Predictions of a model fitted to DFT (not simulated directly)

ML-r²SCAN predicts that Ag4CdB2S7 (Cc) has a largest shear d of 22.0 pC/N.
ML-r²SCAN gives Co2PdPt (P4/mmm) an interband ε2 (5 eV) of 5.48.